formula & space group & system & functional & remark & result \\
\hline
La$_{2}$Si$_{2}$O$_{7}$ (lanthanum disilicate) & C2/m & P$_{\mathrm{Si}}$ & ML-r²SCAN with HSE06 band edges & further charges may be stable & (0/+) level relative to the valence band maximum 5.22 eV \\
Au3 Rh1 Sr2 Ta4 & P-4m2 & - & ML-r²SCAN & - & formation energy from the elements -0.20 eV/atom \\
Ta3Se5Cl7 & P21/m & - & ML-r²SCAN+rVV10 & - & hole effective mass 2.94 m_e \\
β-Al$_{0.75}$In$_{0.5}$Ga$_{0.75}$O$_{3}$/β-AlGaO$_{3}$, coherently strained to (010)-oriented β-Ga$_{2}$O$_{3}$ & - & - & an ML model of a dielectric-dependent hybrid with spin–orbit coupling & this method failed a lab check & E$_{c}$(β-AlGaO$_{3}$) - E$_{c}$(β-Al$_{0.75}$In$_{0.5}$Ga$_{0.75}$O$_{3}$) 1.14 eV \\